Machine-learning estimates, not calculations

Q: What does ML-estimated HSE06 give for the Zr_{Hf}–In_{Hf} pair in polar orthorhombic HfO2 [Pca21, no. 29] (remark: shallow levels aren't counted)?
A: The charge-state transition level (0/1−) referenced to the VBM is 0.61 eV.